Rough figures, taken from calculations and perturbed at random

[approximate HSE06] wurtzite GaN, As_N-Li_i complex: complex binding energy for total charge +2 = -0.12 eV